Estimates for ideal, clean interfaces

crystal, functional, remark, work per unit area to separate the interface into two free surfaces [J/m2]
Pt2Si(101) on TaSe3(10-1), surrogate r2SCAN+rVV10, -, 0.71
PtAl(110) on Bi(01-12), surrogate r2SCAN+rVV10, -, 1.8
BaMoO3(100) on cubic CuI(100), surrogate r2SCAN+rVV10, this method failed a lab check: work of separation, 0.78
Ta2N(0001) on SrPd5(10-10), surrogate r2SCAN+rVV10, -, 5.08
RuO2(100) on ScPt3(110), surrogate r2SCAN+rVV10, -, 2.81
TiTe2(0001) on Ca4P2O(110), surrogate r2SCAN+rVV10, this method failed a lab check: work of separation, 0.54
MoGe2(101) on MgB2(10-10), surrogate r2SCAN+rVV10, -, 3.04
Bi2Ir2O7(111) on Mg(0001), surrogate r2SCAN+rVV10, -, 3.07